Within ML-r2SCAN+rVV10 with HSE06 band edges, monolayer MoSe2 on V(110) (remark: this method failed a lab check) is found to have an electron barrier of 0.84 eV.

the (011̄2) CaCu₂(AsO₄)₂ surface (space group R3̄) (from the bulk band edges) was studied in ML-HSE06, where its ionization energy equals 8.34 eV.